Output of a DFT surrogate for known or invented materials (not calculations)

[ML-DFT-r2SCAN] Ga4Co2Ge3O15 (Pnnm): shear modulus = 77 GPa
[ML-r2SCAN+rVV10] LiY2Zr3In4Co2 (P3): shear modulus = 47.4 GPa
[ML-DFT-r2SCAN] Er2CoZn3 (P63/mmc): shear modulus = 42.4 GPa
[ML-DFT-r2SCAN] PuS2 (P4/nmm): shear modulus = 41.5 GPa
[ML-DFT-r2SCAN] B4SiC4 (P63cm): shear modulus = 207 GPa
[ML-DFT-r2SCAN] LaSrNi4Si2 (P-6m2): shear modulus = 39.3 GPa
[ML-DFT-r2SCAN] YMnPdSi2 (I-4m2): shear modulus = 73 GPa
[ML-r2SCAN+rVV10] CaCd3S4 (P-43m): shear modulus = 10.6 GPa
[ML-r2SCAN+rVV10] CdInPS (Pmn21): shear modulus = 23.6 GPa
[ML-r2SCAN+rVV10] SeAu2O6 (C2/c): shear modulus = 20.5 GPa
[ML-r2SCAN+rVV10] MnCu2Au2Se4 (I-4m2): shear modulus = 11.5 GPa
[ML-DFT-r2SCAN] MnSi (P21/c): shear modulus = 97 GPa
[ML-DFT-r2SCAN] RuZn2H6 (R-3): shear modulus = 16.7 GPa
[ML-r2SCAN+rVV10] CaBeSi2IrRh (I-4m2): shear modulus = 85 GPa
[ML-DFT-r2SCAN] Mg4GeC3 (I-4m2): shear modulus = 75 GPa
[ML-DFT-r2SCAN] Zr15TaO32 (P1): shear modulus = 92 GPa
[ML-DFT-PBEsol] TlY4Se3 (P63/mmc): shear modulus = 37.8 GPa
[ML-DFT-r2SCAN] CaLaCu (Cmcm): shear modulus = 13.4 GPa
[ML-DFT-r2SCAN] K2LiRhH6 (P-3m1): shear modulus = 11.0 GPa
[ML-r2SCAN+rVV10] LiZr3TeSe6S3 (Cmm2): shear modulus = 18.7 GPa
[ML-r2SCAN+rVV10] ZnScAl2As3Te (Pc): shear modulus = 26.2 GPa
[ML-r2SCAN+rVV10] BaZr2SnBiSb (P3m1): shear modulus = 34.2 GPa
[ML-DFT-r2SCAN] Ba5Al2Te2O14 (Cmc21): shear modulus = 42.6 GPa
[ML-DFT-r2SCAN] Sc9Fe7Si3NiSn (R-3m): shear modulus = 57 GPa